Formula	Symmetry	Functional	Volume [Å³/atom]
Ni2CrRh3Se8	R-3m, no. 166	ML-r2SCAN+rVV10	18.7